Estimates, from a fitted model

Columns: ML-estimated band gap energy [eV]; ML-estimated incompressibility [GPa]; ML-estimated enthalpy of formation ΔH_f [eV atom⁻¹]; ML-estimated Vickers hardness [gigapascals]
TlZnPSe4 | 2.1 23.7 -0.43 1.55
CuAl₃As₂Se₂ | 2.1 72 -0.69 4.08
TlAgS₂ | 1.3 45.5 -0.19 0.97
SmYbS2.9Se0.1 | 1.7 82 -2.25 3.25
SiAgGaO₄ | 4.0 81 -2.18 5.9
Fe3I8 | 3.1 13.5 -0.31 0.99
PrCuTeO | 2.3 75 -1.97 3.93
ZnO0.56S0.44 | 3.0 106 -1.44 3.42
K₂LiAs₃S₆ | 2.2 18.3 -0.72 0.75
SrCdGeSe₄ (Ama2, no. 40) | 2.5 35.3 -1.02 2.13
La₃In₅CoBi₂S₁₆ | 1.3 56 -1.12 2.52
Rb1.25Sn0.105Pb3.395As7.25Se15 | 1.2 25.3 -0.32 0.75
Ga₂Bi₃Se₇I | 1.3 32.4 -0.48 1.26
CsMgNdTe₃ | 2.1 19.1 -1.42 1.48
ScSiS₀.₉Se₂.₁ | 1.8 36.2 -1.31 2.71
BiP2HSe6 | 1.5 23.9 -0.19 1.36
Sr₃HfSn₂O₉ | 4.6 161 -2.97 8.9
H₂PtC₄Br₂O₄ | 2.6 9.5 -0.55 1.76
LiSrP | 2.1 46.4 -1.11 3.93
LaTmSe3 | 1.5 67 -2.17 2.30
CdCu₂SiTe₄ | 1.4 53 -0.24 2.39
H6PdCl6O20 | 3.0 13.5 -0.31 1.29
LaAg0.25Na0.75P4O12 | 6.0 61 -2.72 5.5
Ag₃As₃O₇ | 3.0 43.9 -1.00 2.05
Ag₂SnAs₂Se₆ | 1.3 33.6 -0.22 0.96
YbCa₂TaO₆ | 3.8 149 -3.53 9.2
KSmSiS₄ | 3.4 27.6 -1.66 2.44
Ba₀.₇₅Sr₀.₂₅O | 4.2 79 -2.89 3.77
Zn₀.₁₅Pd₀.₈₅Se₂ | 0.69 66 -0.32 3.03
Ba₀.₃Sr₀.₇S | 4.0 51 -2.43 2.26
Si₀.₉Ge₀.₁I₄ | 2.6 9.1 -0.39 0.81
SI | 2.3 9.1 0.05 0.55